Every entry in this file is a machine-learned estimate of what the listed functional would return, not a calculated or measured result. Some random noise has been added.

The binding energy obtained with surrogate HSE06 for Al substituting for Zn with interstitial B as its nearest neighbour in zinc-blende ZnSe (remark: all defects neutral) is 1.2 eV.
Q: What is the surrogate r2SCAN+rVV10 interfacial work of separation (both surfaces relaxed, impurity retained by the one that binds it more strongly) for a film of Ba(110) on Sc2O3(110) (bixbyite structure) with a sheet density of 1.0e15 F atoms per cm² at the interface (remark: this method failed a lab check: a work of adhesion's change between two substrates)? A: 1.2 J/m².
Using surrogate HSE06, we find that the interstitial-to-cluster binding energy for one C atom in an interstitial position added to a cluster of four P substituted next to a vacancy in Si (remark: all defects neutral) is 0.66 eV.
For Au(111) on rock salt-type NbN(001) with 12.2 atoms/nm² of P trapped beneath the film (remark: not checked against measurements), surrogate r2SCAN gives the relaxed work of separation (cost per unit area of detaching the film, with the impurity on the more favourable face) as 0.47 J/m².
